Machine-learning estimates, not calculations

* Cmcm Hf3AlN(001) on Fd-3m MgAl2O4(110): estimated r²SCAN+rVV10 (remark: this method failed a lab check: work of separation) work of separation 1.75 J/m²
* C2/m Al2O3 (100) covered by Pm-3m BaSnO3 (110): estimated r²SCAN+rVV10 work of separation 0.85 J/m²